Machine-learning estimates, not calculations

At the estimated HSE06 hybrid DFT level, Se_O-B_Si in alpha-quartz SiO2 in #154 (remark: shallow levels aren't counted) shows an E(3+/+) - E_VBM of 0.55 eV.
According to estimated HSE06 hybrid DFT, Ga on Si's site next to interstitial Be in 4H-SiC in P63mc (remark: shallow levels aren't counted) has an E(+/-) - E_VBM of 2.68 eV.
At the estimated HSE06 hybrid DFT level, W_Al-Mg_Al in α-Al2O3 in #167 (remark: shallow levels aren't counted) shows an E(0/-) - E_VBM of 5.66 eV.
At the ML-estimated HSE06 hybrid DFT level, Ni_i-Si_Hf in monoclinic HfO2 in #14 (remark: shallow levels aren't counted) shows an E(-/2-) - E_VBM of 4.91 eV.
According to estimated HSE06 hybrid DFT, Li_i-O_C in C in #227 (remark: shallow levels aren't counted) has an E(+/0) - E_VBM of 2.13 eV.
At the ML-HSE06 hybrid DFT level, O_N-Hf_B in h-BN in #194 (remark: shallow levels aren't counted) shows an E(2+/+) - E_VBM of 2.23 eV.
At the ML-estimated HSE06 hybrid DFT level, Be on Hf's site next to Cd on Zr's site in HfZrO4 in Pc (an ordered alloy) (remark: shallow levels aren't counted) shows an E(0/-) - E_VBM of 1.24 eV.
At the surrogate HSE06 hybrid DFT level, N_i-Nb_Ga in wurtzite GaN (remark: shallow levels aren't counted) shows an E(3+/2+) - E_VBM of 0.16 eV.
At the ML-estimated HSE06 hybrid DFT level, Re_Zr-C_Zr in m-ZrO2 (remark: shallow levels aren't counted) shows an E(-/2-) - E_VBM of 4.27 eV.
At the ML-predicted HSE06 hybrid DFT level, Mn_i-Pt_Si in diamond cubic Si (remark: shallow levels aren't counted) shows an E(+/0) - E_VBM of 0.67 eV.